magnesium (space group P6_3/mmc), dilute limit of Sn doping
functional: ML-r2SCAN meta-GGA
dissolution energy from the elemental solute: -0.31 eV

Na3Pb2NbS6 (space group C2/m), (001) surface, from the bulk band edges
functional: ML-r2SCAN+rVV10
ionisation energy: 3.48 eV

SnO2 (space group P4_2/mnm, no. 136), Dy dopant on a Sn site, at the chemical potential limit most favorable to the defect
functional: ML-r2SCAN with HSE06 band edges
remark: further charges may be stable
formation energy for EF in the middle of the band gap: 2.35 eV

HfO2 with a PtSi metal gate, with 2 O/nm² at the interface
functional: ML-r2SCAN meta-GGA
remark: a learned potential made the glass
rigid work of separation: 2.87 J/m2